Estimates from a network trained on simulations for known or invented materials (not calculations).

| Formula | Space group | System | Functional | κ_lat without phonon-isotope scattering [W/m·K] |
|---|---|---|---|---|
| MgOsSe4 | Pna2_1 | absolute temperature 300 K | ML-r2SCAN meta-GGA | 6.0 |